Estimated by a model fitted to DFT

{"formula": "orthorhombic CsS(101) on top of rhombohedral RbLuO2(10-14)", "xc": "ML-r2SCAN+rVV10", "W_sep [J/m2]": 0.36}
{"formula": "rhombohedral Ni3S2(10-11) on top of rhombohedral Ni3Se2(01-12)", "xc": "ML-r2SCAN+rVV10", "W_sep [J/m2]": 0.9}
{"formula": "cubic V3Si(100) on top of cubic Rb2S(111)", "xc": "ML-r2SCAN+rVV10", "remark": "this method failed a lab check: work of separation", "W_sep [J/m2]": 0.97}
{"formula": "hexagonal ThNi2(10-11) on top of monoclinic Ta2O5(100)", "xc": "ML-r2SCAN+rVV10", "remark": "this method failed a lab check: work of separation", "W_sep [J/m2]": 1.71}
{"formula": "orthorhombic Nb2C(201) on top of trigonal MgBe2N2(0001)", "xc": "ML-r2SCAN+rVV10", "remark": "this method failed a lab check: work of separation", "W_sep [J/m2]": 2}
{"formula": "P4/mmm TiAl(101) on P63mc CdSe(10-10)", "xc": "ML-r2SCAN+rVV10", "remark": "this method failed a lab check: work of separation", "W_sep [J/m2]": 1.36}
{"formula": "Pm-3m VTc(100) on Pm-3m HoHg(111)", "xc": "ML-r2SCAN+rVV10", "W_sep [J/m2]": 3.38}
{"formula": "cubic BeTe(100) on top of cubic Rb2O(111)", "xc": "ML-r2SCAN+rVV10", "W_sep [J/m2]": 0.52}
{"formula": "La(111) on HfO2(100) (polar orthorhombic hafnia structure)", "xc": "ML-r2SCAN+rVV10", "remark": "this method failed a lab check: a work of adhesion's change between two substrates", "W_sep [J/m2]": 1.8}
{"formula": "cubic ZnSe(110) on top of orthorhombic PdS2(001)", "xc": "ML-r2SCAN+rVV10", "W_sep [J/m2]": 0.26}
{"formula": "orthorhombic Ta3N5(001) on top of orthorhombic Ca2Ga2O5(010)", "xc": "ML-r2SCAN+rVV10", "W_sep [J/m2]": 1.87}
{"formula": "hexagonal Hf(0001) on top of orthorhombic PbZrO3(001)", "xc": "ML-r2SCAN+rVV10", "remark": "this method failed a lab check: work of separation", "W_sep [J/m2]": 2.24}
{"formula": "cubic Pb(110) on top of tetragonal BaS3(100)", "xc": "ML-r2SCAN+rVV10", "remark": "this method failed a lab check: work of separation", "W_sep [J/m2]": 0.51}
{"formula": "Hf(0001) on CaZrO3(001) (orthorhombic perovskite type)", "xc": "ML-r2SCAN+rVV10", "remark": "this method failed a lab check: a work of adhesion's change between two substrates", "W_sep [J/m2]": 2.3}
{"formula": "cubic ScRh3(100) on top of orthorhombic AlInN2(100) [wurtzite (11-20)]", "xc": "ML-r2SCAN+rVV10", "remark": "this method failed a lab check: work of separation", "W_sep [J/m2]": 3.27}
{"formula": "tetragonal Nb21S8(110) on top of tetragonal ZrH2(101)", "xc": "ML-r2SCAN+rVV10", "W_sep [J/m2]": 2.95}
{"formula": "hexagonal AuSn(0001) on top of hexagonal NbB2(0001)", "xc": "ML-r2SCAN+rVV10", "W_sep [J/m2]": 3.38}
{"formula": "cubic AlP(111)B on top of rhombohedral RbHoS2(0001)", "xc": "ML-r2SCAN+rVV10", "W_sep [J/m2]": 0.26}
{"formula": "cubic HgPo(100) on top of cubic MgO(100)", "xc": "ML-r2SCAN+rVV10", "remark": "this method failed a lab check: work of separation", "W_sep [J/m2]": 0.49}
{"formula": "cubic Ti3InN(110) on top of cubic LuPd(100)", "xc": "ML-r2SCAN+rVV10", "W_sep [J/m2]": 3.45}
{"formula": "R-3m PdCoO2(01-15) on R-3m B13C2(0001)", "xc": "ML-r2SCAN+rVV10", "W_sep [J/m2]": 3.31}
{"formula": "P6/mmm YGa2(0001) on Fm-3m Au(110)", "xc": "ML-r2SCAN+rVV10", "W_sep [J/m2]": 3.21}
{"formula": "Sr(001) on InTaO4(−111) (wolframite type)", "xc": "ML-r2SCAN+rVV10", "remark": "this method failed a lab check: a work of adhesion's change between two substrates", "W_sep [J/m2]": 2.42}
{"formula": "tetragonal NbPd3(001) on top of tetragonal TaP(001)", "xc": "ML-r2SCAN+rVV10", "W_sep [J/m2]": 4.9}
{"formula": "Ca(001) on CaMoO4(001) (scheelite type)", "xc": "ML-r2SCAN+rVV10", "remark": "this method failed a lab check: a work of adhesion's change between two substrates", "W_sep [J/m2]": 1.39}
{"formula": "cubic Ta(100) on top of tetragonal Nb5Ge3(110)", "xc": "ML-r2SCAN+rVV10", "W_sep [J/m2]": 4.19}
{"formula": "rhombohedral Bi2Se3(0001) on top of rhombohedral BaTiF6(11-20)", "xc": "ML-r2SCAN+rVV10", "W_sep [J/m2]": 0.18}
{"formula": "cubic LuRh2(110) on top of orthorhombic Ni2Si(100)", "xc": "ML-r2SCAN+rVV10", "W_sep [J/m2]": 4.24}
{"formula": "cubic BaMoO3(100) on top of cubic YN(100)", "xc": "ML-r2SCAN+rVV10", "remark": "this method failed a lab check: work of separation", "W_sep [J/m2]": 1.83}
{"formula": "cubic LaMg(100) on top of cubic Cr(100)", "xc": "ML-r2SCAN+rVV10", "W_sep [J/m2]": 1.98}
{"formula": "hexagonal Hf3Al3C5(0001) on top of trigonal SnS2(0001)", "xc": "ML-r2SCAN+rVV10", "remark": "this method failed a lab check: work of separation", "W_sep [J/m2]": 2.2}
{"formula": "cubic TmAu(110) on top of tetragonal Y2BiO2(001)", "xc": "ML-r2SCAN+rVV10", "W_sep [J/m2]": 2.04}